Predictions of a model fitted to DFT for possibly hypothetical materials (not simulated directly).

Crystal, Symmetry, System, Functional, Work function φ [eV]
Ta3RhGe2C, Fd-3m, (310)-oriented surface, ML-DFT (r2SCAN), 4.13